Machine-learning estimates, not calculations

Ba on Si's site next to C on Si's site in α-quartz SiO2 [P3221] was studied in surrogate HSE06, where its binding energy (positive if bound) for (Ba<sub>Si</sub>-C<sub>Si</sub>)<sup>+</sup> from Ba<sub>Si</sub><sup>+</sup> + C<sub>Si</sub><sup>0</sup> equals 2.15 eV.

A complex of Ge on the Al site and Cl on the O site (GeAl–ClO) in alpha-alumina was studied in ML-HSE06 (remark: shallow levels aren't counted), where its charge-state transition level (2+/0) referenced to the VBM equals 4.91 eV.

The P–vacancy pair moving on the O sublattice in zircon-type hafnium silicate (q=0) was studied in estimated r2SCAN, where its migration barrier equals 3.15 eV.

Within ML-predicted HSE06, a complex of the Li interstitial and Hf on the Al site (Li<sub>i</sub>–Hf<sub>Al</sub>) in wurtzite aluminum nitride [P6<sub>3</sub>mc] is found to have a binding energy (positive if bound) for (Hf<sub>Al</sub>-Li<sub>i</sub>)<sup>-</sup> from Hf<sub>Al</sub><sup>0</sup> + Li<sub>i</sub><sup>-</sup> of 1.7 eV.

Within ML-estimated HSE06, a complex of the O interstitial and In on the Si site (O<sub>i</sub>–In<sub>Si</sub>) in 4H-silicon carbide is found to have a binding energy (positive if bound) for (In<sub>Si</sub>-O<sub>i</sub>)<sup>-</sup> from In<sub>Si</sub><sup>-</sup> + O<sub>i</sub><sup>0</sup> of -0.06 eV.

Ag on Zn's site next to interstitial F in zinc-blende ZnS [F-43m] was studied in estimated HSE06, where its binding energy (positive if bound) for (Ag<sub>Zn</sub>-F<sub>i</sub>)<sup>2-</sup> from Ag<sub>Zn</sub><sup>-</sup> + F<sub>i</sub><sup>-</sup> equals -0.26 eV.

The Ba–vacancy pair moving on the Si sublattice in diamond-cubic silicon (q=+2) was studied in surrogate HSE06, where its migration barrier equals 2.51 eV.

Within surrogate r2SCAN, C<sub>i</sub> migration in bixbyite indium oxide (q=+4) is found to have a migration barrier of 1.77 eV.

Within ML-estimated HSE06, a complex of Ga on the O site and Cl on the N site (GaO–ClN) in sinoite (disilicon dinitride oxide) (remark: shallow levels aren't counted) is found to have a charge-state transition level (0/−) referenced to the VBM of 4.28 eV.

Within ML-HSE06, a complex of a substitutional Sb atom and a substitutional Bi atom (SbC–BiC) in cubic diamond (carbon) (remark: shallow levels aren't counted) is found to have a charge-state transition level (+/0) referenced to the VBM of 2.01 eV.

Ca on In's site next to Ga on P's site in zinc-blende InP [F-43m] was studied in ML-estimated HSE06, where its binding energy (positive if bound) for neutral defects equals 1.18 eV.

Re on Ga's site next to Zr on Ga's site in zinc-blende GaAs [F-43m] was studied in estimated HSE06, where its binding energy (positive if bound) for (Re<sub>Ga</sub>-Zr<sub>Ga</sub>)<sup>2+</sup> from Re<sub>Ga</sub><sup>+</sup> + Zr<sub>Ga</sub><sup>+</sup> equals -0.12 eV.